Si (100)–YPb2 interface by ML-r²SCAN with HSE06 band edges (remark: this method failed a lab check) => Φ_Bn 0.16 eV
Ir on O-terminated diamond(110) by ML-r²SCAN with HSE06 band edges (remark: this method failed a lab check) => Φ_Bn 3.23 eV
Si (111)–ZrIr2 interface, with C segregation by ML-r²SCAN with HSE06 band edges (remark: this method failed a lab check) => Φ_Bn 0.58 eV
SiGe (100)–Rh2Sn interface by ML-r²SCAN with HSE06 band edges (remark: this method failed a lab check) => Φ_Bn 0.78 eV
Fe5Si3 on Si(111), with segregated Li by ML-r²SCAN with HSE06 band edges (remark: this method failed a lab check) => Φ_Bn 0.36 eV
Na on ZnO(10-10) by ML-r²SCAN with HSE06 band edges (remark: this method failed a lab check) => Φ_Bn -0.22 eV
AlN (0001)–YPd3 interface by ML-r²SCAN with HSE06 band edges (remark: this method failed a lab check) => Φ_Bn 2.81 eV
Si (110)–V3Sn interface by ML-r²SCAN with HSE06 band edges (remark: this method failed a lab check) => Φ_Bn 0.38 eV
Si (100)–CuS2 interface by ML-r²SCAN with HSE06 band edges (remark: this method failed a lab check) => Φ_Bn 0.19 eV
GaSb (100)–Hf3Ge2 interface by ML-r²SCAN with HSE06 band edges (remark: this method failed a lab check) => Φ_Bn 0.46 eV
β-Ga2O3 (001)–Mg3La interface by ML-r²SCAN with HSE06 band edges (remark: this method failed a lab check) => Φ_Bn -0.17 eV
3C-SiC (110)–V3Ge interface by ML-r²SCAN with HSE06 band edges (remark: this method failed a lab check) => Φ_Bn 0.36 eV
O-terminated diamond (110)–Nb3Ga2 interface by ML-r²SCAN with HSE06 band edges (remark: this method failed a lab check) => Φ_Bn 3.46 eV
β-Ga2O3 (100)–Li interface by ML-r²SCAN with HSE06 band edges (remark: this method failed a lab check) => Φ_Bn -0.19 eV
AlP (110)–NiZn interface by ML-r²SCAN with HSE06 band edges (remark: this method failed a lab check) => Φ_Bn 0.71 eV
Ge (100)–Cu interface by ML-r²SCAN with HSE06 band edges (remark: this method failed a lab check) => Φ_Bn 0.55 eV
NiSi2 on ZnO(0001) by ML-r²SCAN with HSE06 band edges (remark: this method failed a lab check) => Φ_Bn -0.63 eV
3C-SiC (110)–PdGa5 interface by ML-r²SCAN with HSE06 band edges (remark: this method failed a lab check) => Φ_Bn 0.76 eV
GaN (000-1)–PdGe interface by ML-r²SCAN with HSE06 band edges (remark: this method failed a lab check) => Φ_Bn 1.33 eV
Ga2AsP (001)–TaCo2Ga interface by ML-r²SCAN with HSE06 band edges (remark: this method failed a lab check) => Φ_Bn 0.96 eV
ZrOs2 on AlGaN2(000-1) by ML-r²SCAN with HSE06 band edges (remark: this method failed a lab check) => Φ_Bn 1.43 eV
Ge (110)–Ti2Ga3 interface by ML-r²SCAN with HSE06 band edges (remark: this method failed a lab check) => Φ_Bn 0.48 eV
ZnTe (001)–IrTe2 interface by ML-r²SCAN with HSE06 band edges (remark: this method failed a lab check) => Φ_Bn 1.68 eV
YRh2 on ZnO(0001) by ML-r²SCAN with HSE06 band edges (remark: this method failed a lab check) => Φ_Bn -0.43 eV